Surrogate-model predictions

PdGeS4 (space group C2/m) was studied in ML-r²SCAN+rVV10, where its CBM effective mass equals 0.64 mₑ. Within ML-r2SCAN, YGaF6 (space group Fm-3m) is found to have a CBM effective mass of 0.59 mₑ. Within ML-r²SCAN+rVV10, Re3I2Br4Cl6 (space group P21212) is found to have a CBM effective mass of 12.0 mₑ. Within ML-r²SCAN+rVV10, K5Na13Ba9O18 (space group P31m) is found to have a CBM effective mass of 0.51 mₑ. Within ML-r²SCAN+rVV10, H2IrBr2Cl4 (space group Pnma) is found to have a CBM effective mass of 7.8 mₑ. KBaTaS4 (space group P422) was studied in ML-r²SCAN+rVV10, where its CBM effective mass equals 0.97 mₑ. Within ML-r2SCAN, Tl2WO4 (space group Fddd) is found to have a CBM effective mass of 0.80 mₑ. Within ML-r2SCAN, CaBiO(PO4) (space group P-1) is found to have a CBM effective mass of 1.32 mₑ. Within ML-r²SCAN+U+rVV10, Ag2CoI4 (space group I-42m) is found to have a CBM effective mass of 10.9 mₑ. KSr2(HPO4)(PO4) (space group P-1) was studied in ML-r2SCAN, where its CBM effective mass equals 0.50 mₑ. CuAu2PS4 (space group I222) was studied in ML-r²SCAN+rVV10, where its CBM effective mass equals 0.50 mₑ. Zn4PS2I (space group I-42m) was studied in ML-r2SCAN, where its CBM effective mass equals 0.202 mₑ. YRhBr6 (space group C2) was studied in ML-r²SCAN+rVV10, where its CBM effective mass equals 2.05 mₑ. Within ML-r²SCAN, without spin-orbit coupling, over all directions, CaZn3O4 (space group Pmn21) is found to have a CBM effective mass of 0.30 mₑ. Within ML-r²SCAN+rVV10, C16H12O2As2 (space group P21/c) is found to have a CBM effective mass of 4.1 mₑ. CsKZnI4 (space group P21/m) was studied in ML-r²SCAN+rVV10, where its CBM effective mass equals 0.42 mₑ. Ca4Hf3O10 (space group I4/mmm) was studied in ML-r2SCAN, where its CBM effective mass equals 0.64 mₑ. Within ML-r2SCAN, Hf5TiMoPb4O17 (space group Ccc2) is found to have a CBM effective mass of 2.75 mₑ. Within ML-r2SCAN, K4Nb2P4O13 (space group Pbam) is found to have a CBM effective mass of 7.1 mₑ. Within ML-r²SCAN+rVV10, Rb2NaSr3LuCl12 (space group Fm-3m) is found to have a CBM effective mass of 0.53 mₑ. Ti6Nb17MoO36 (space group P1) was studied in ML-r2SCAN, where its CBM effective mass equals 10.3 mₑ. Within ML-r²SCAN+rVV10, without spin-orbit coupling, over all directions, ordered Hg0.2Cd0.8S (space group R3m) is found to have a CBM effective mass of 0.134 mₑ. Within ML-r²SCAN+U, Mo2PtC2Se2O10 (space group C2/m) is found to have a CBM effective mass of 2.28 mₑ. PdIn2Se4 (space group I4/m) was studied in ML-r²SCAN+rVV10, where its CBM effective mass equals 0.73 mₑ. Within ML-r²SCAN+rVV10, H9CS2N5O4 (space group P-3) is found to have a CBM effective mass of 1.84 mₑ. K2Li4BiSb (space group Pmm2) was studied in ML-r²SCAN+rVV10, where its CBM effective mass equals 0.223 mₑ. Within ML-HSE06 with spin-orbit coupling where it matters, over all directions, ordered MgSe0.5Te0.5 (space group I-42d) is found to have a CBM effective mass of 0.220 mₑ. Within ML-r2SCAN, Li7Dy3Sc8S20 (space group P-1) is found to have a CBM effective mass of 0.80 mₑ. C18H28N2O9 (space group C2) was studied in ML-r²SCAN+rVV10, where its CBM effective mass equals 10.9 mₑ. Within ML-r²SCAN+rVV10, Mg2GaSiP (space group P21/m) is found to have a CBM effective mass of 0.30 mₑ. PbFeSi4O10 (space group P4/ncc) was studied in ML-r²SCAN+U, where its CBM effective mass equals 1.03 mₑ. K6Ca6Ge2PtO15 (space group P-1) was studied in ML-r2SCAN, where its CBM effective mass equals 6.5 mₑ.